Machine-learning estimates, not calculations

{"compound": "YF3", "space_group": "Pnma", "system": "W migration by the interstitial mechanism, orthorhombic, charge +1", "method": "ML-estimated r²SCAN", "migration barrier [eV]": 1.48}
{"compound": "zircon-type ZrSiO4", "space_group": "#141", "system": "interstitial vanadium diffusion, q = +5", "method": "ML-estimated HSE06", "migration barrier [eV]": 1}